Estimated by a model fitted to DFT

Pnnm RuP2(101) on F-43m AlSb(110) / estimated r²SCAN+rVV10 / work of separation (WoS) 1.56 J/m^2